We used a machine-learned model to estimate what the named method would give for every value below; these are not calculations or measurements. Some random noise has been added.

Here the bulk-to-interface transfer energy (dopant energy at the best interface site minus that in the semiconductor) for As on a host lattice site in the interfacial region of Zr2Cu/Si (100) (remark: an idealized interface) is given by surrogate r2SCAN meta-GGA as -1.1 eV.
Based on surrogate HSE06 hybrid DFT, the pair binding energy (neutral charge states, negative if unbound) for a defect pair in 1L WSe2 with one Cl atom in place of a host Se atom next to the Sb-on-Se substitution is estimated at 1.5 eV.
The surrogate r2SCAN meta-GGA functional places the relaxed separation work (lower of the values for leaving the impurity on the film or on the substrate) for Ga (010) on rutile-type TiO2 (110) with Cl impurities at 7.0e14 cm⁻² trapped beneath the film (remark: not checked against measurements) at about 0.32 J/m2.
Evaluating the relaxed work of separation for an interface holding 2.0 H atoms per square nanometre between Tl (0001) and TiC (001) (remark: not checked against measurements) with surrogate r2SCAN meta-GGA gives 0.58 J/m2.
The surrogate r2SCAN meta-GGA number for the interfacial segregation energy of the HfRh (relaxed from COD 1522742)/Si (100) heterointerface hosting the O interstitial (remark: an idealized interface) is -0.21 eV.
Going by surrogate HSE06 hybrid DFT, the binding energy of the complex (neutral pair from neutral constituents, positive means attraction) for a substitutional S impurity at the F site paired with a Mo interstitial in cubic calcium difluoride should be about 6.57 eV.
In the case of the CaAl2/Si (111) heterointerface hosting interstitial N (remark: an idealized interface), the energy of segregation (dopant at the optimal interface site minus dopant in the semiconductor) from surrogate r2SCAN meta-GGA is -2.76 eV.
Checked the surrogate HSE06 hybrid DFT E$_{b}$ (positive = bound) for neutral pair from neutral constituents for an Y–Hf defect pair (Y$_{Ge}$–Hf$_{i}$) in diamond-cubic germanium (Fd$\bar{3}$m) and got 2.3 eV.
We consider an extra Nb atom between lattice sites at the junction of Yb and Si (100) (remark: an idealized interface), for which the surrogate r2SCAN meta-GGA segregation energy (negative when the best interface site is more stable than a site inside the semiconductor) is about -1.4 eV.
[surrogate HSE06 hybrid DFT] The binding energy (positive if they attract) (between neutral defects) for the Au_i–W_i pair in zinc blende SiGe (ordered alloy phase) is 0.5 eV.
For Te at a site normally held by Ge placed at the ScAs (rock salt)-on-Ge (100) interface (remark: an idealized interface), the surrogate r2SCAN meta-GGA segregation energy is -2.14 eV.
Result for Re at the Zn position complexed with interstitial Mn in B4 ZnO, surrogate HSE06 hybrid DFT level, binding energy (positive if they attract) (between neutral defects): 2.8 eV.
Question: For O-terminated PdCoO2 (0001) coated with Ru (0001), with an amount of S equivalent to 0.43 ML at the boundary (remark: not checked against measurements), what is the relaxed work of separation (impurity left on the energetically preferred surface) in surrogate r2SCAN meta-GGA? Answer: 0.18 J/m2.
Estimated relaxed adhesion energy (work per area to split the interface, minimized over which surface keeps the impurity) for Al3Sc (111) on C54-type TiSi2 (111) with an amount of S equivalent to 0.80 ML between them (remark: this method has passed no lab check, and failed one on pairs that react) (surrogate r2SCAN+rVV10): 1.30 J/m2.
In this work, the impurity-modified work of separation for Bi (0001) in contact with Ti-terminated Ti2AlN (0001) across an interface containing 7.4e14 N atoms per square centimetre (remark: this method has passed no lab check, and failed one on pairs that react) at the surrogate r2SCAN+rVV10 level is 0.83 J/m2.
The surrogate r2SCAN meta-GGA dopant segregation energy for Bi on the Ge sublattice in the interfacial region of CoSi/Ge (100) (remark: an idealized interface) is -1.12 eV.
Q: What is the surrogate HSE06 hybrid DFT binding energy of the added interstitial for an interstitial S atom attached to the vacancy-centred CV cluster in Si (silicon) (remark: all defects neutral)? A: about 5.4 eV.
